1. non-crystalline La₂₃.₂Al₁₃Zr₃.₁O₆₀.₆: ML-r2SCAN+rVV10 (remark: a learned potential made the glass) formation energy -3.58 eV/atom
2. non-crystalline magnesium-arsenic-tellurium-selenium (21 at.% Mg, 6 at.% As, 25 at.% Te and 48 at.% Se): ML-r2SCAN+rVV10 (remark: a learned potential made the glass) formation energy -0.40 eV/atom
3. amorphous Ge47H53 at 1.738 g/cm³: ML-r2SCAN+rVV10 (remark: a learned potential made the glass) formation energy 0.20 eV/atom
4. non-crystalline Si₂₈.₁Hf₈.₉O₄₀.₉N₂₂: ML-r2SCAN+rVV10 (remark: a learned potential made the glass) formation energy -2.38 eV/atom
5. non-crystalline Si₁₇.₉B₁₀.₉Al₇.₇O₆₃.₆: ML-r2SCAN+rVV10 (remark: a learned potential made the glass) formation energy -2.87 eV/atom
6. non-crystalline germanium-antimony-sulfur (35 at.% Ge, 14 at.% Sb and 51 at.% S): ML-r2SCAN+rVV10 (remark: a learned potential made the glass) formation energy -0.16 eV/atom
7. non-crystalline Si₃₀.₁Zr₆.₁Ti₁.₉O₃₃.₄N₂₈.₅: ML-r2SCAN+rVV10 (remark: a learned potential made the glass) formation energy -2.12 eV/atom
8. non-crystalline In₃₄.₇Al₁₁.₆O₂₂.₆N₃₁.₂: ML-r2SCAN+rVV10 (remark: a learned potential made the glass) formation energy -1.16 eV/atom
9. amorphous Al72Bi28 oxide: ML-r2SCAN+rVV10 (remark: a learned potential made the glass) formation energy -2.69 eV/atom
10. amorphous H39C31Si30 at 2.104 g/cm³: ML-r2SCAN+rVV10 (remark: a learned potential made the glass) formation energy 0.01 eV/atom
11. non-crystalline arsenic-tellurium-selenium (37 at.% As, 32 at.% Te and 31 at.% Se): ML-r2SCAN+rVV10 (remark: a learned potential made the glass) formation energy 0.06 eV/atom
12. non-crystalline Si₁₅.₂La₁₂.₉Al₈.₉O₆₃: ML-r2SCAN+rVV10 (remark: a learned potential made the glass) formation energy -3.35 eV/atom